# Surrogate-model predictions for known or invented materials (not simulated directly)

Q: What does ML-r2SCAN give for orthorhombic PdBaGe2 (Pmmn, No. 59)?
A: The plasma frequency is 3.8 eV.

Q: What does ML-r2SCAN give for orthorhombic WV14Mn2Hf7 (Cmmm, No. 65)?
A: The plasma frequency is 2.3 eV.

Task: estimate the ML-r2SCAN result for tetragonal Ga2Rh2Ca (I4/mmm, No. 139).
Answer: plasma frequency 3.3 eV

Q: What does ML-r2SCAN give for orthorhombic Zn2Ag4Y3 (Amm2, No. 38)?
A: The plasma frequency is 3.9 eV.

Q: What does ML-r2SCAN give for tetragonal Rh2PrSi2 (I4/mmm, No. 139)?
A: The plasma frequency is 4.2 eV.

Task: estimate the ML-r²SCAN+rVV10 result for trigonal Au2Pt5PdLa7Sr (P3m1, No. 156).
Answer: plasma frequency 3.0 eV

Q: What does ML-r2SCAN give for monoclinic In2YNd2CaP4 (C2, No. 5)?
A: The plasma frequency is 2.8 eV.

Q: What does ML-r2SCAN give for monoclinic CaGe2Ga2 (C2/m, No. 12)?
A: The plasma frequency is 2.5 eV.

Task: estimate the ML-r²SCAN+U result for tetragonal Cu2CaRa2Tl2O8 (I4/mmm, No. 139).
Answer: plasma frequency 1.6 eV

Q: What does ML-r2SCAN give for SbOsPt7Br5 (I4/mmm)?
A: The plasma frequency is 2.1 eV.

Task: estimate the ML-r2SCAN result for YSnNi (Cm).
Answer: plasma frequency 2.7 eV

Task: estimate the ML-r2SCAN result for Ba4Na12LiAu (P-3m1).
Answer: plasma frequency 2.5 eV

Q: What does ML-r2SCAN give for rhombohedral Fe2Mg9Lu2Si7 (R-3c, No. 167)?
A: The plasma frequency is 1.5 eV.

Q: What does ML-r²SCAN+rVV10 give for monoclinic Sr3SiO (C2/m, No. 12)?
A: The plasma frequency is 0.8 eV.

Q: What does ML-r2SCAN give for MgTiPt (P-3m1)?
A: The plasma frequency is 2.9 eV.

Task: estimate the ML-r2SCAN result for tetragonal Pt3RhSr2Ge4 (P-4m2, No. 115).
Answer: plasma frequency 4.3 eV